Estimates, from a fitted model

Columns: ML-estimated energy gap [eV]; ML-estimated bulk modulus [GPa]; ML-estimated volume per atom [Å³]; ML-estimated heat of formation [eV/atom]
KYGeSe$_4$: 2.24 23.8 28.5 -1.3
AgAlZnTe$_3$: 2.04 45.4 29.2 -0.49
Cd$_{0.2}$Ca$_{0.8}$SiAs$_2$: 1.49 60 23.0 -0.60
CeFe0.8Mn0.2O3: 1.64 160 12.12 -2.9
Cd$_{0.5}$Ga$_{2.25}$Ag$_{0.25}$Se$_{0.12}$Te$_{3.88}$: 1.11 34.0 30.8 -0.46
La$_3$AlFeS$_7$: 1.69 62 22.4 -2.0
CsBr$_3$: 2.53 7.3 38.1 -1.1
BaLa2VO6: 1.34 100 15.03 -3.3
LiTb(AsSe$_3$)$_2$: 1.38 35.0 24.3 -0.80
Tl$_{0.96}$Cu$_{0.04}$FeSe$_2$: 0.59 27.6 25.7 -0.39
Mg$_{1.25}$Cd$_{0.75}$Si: 0.60 57 21.3 -0.14
Co0.21Ni0.79TiO3: 2.33 187 10.16 -2.5
MnAsSe$_3$: 1.58 32.6 23.8 -0.42
PMg$_3$: 1.19 48.3 20.7 -0.45
Er(GaO$_2$)$_3$: 4.74 167 11.40 -2.7
Br$_3$CuK: 1.83 15.2 28.3 -1.1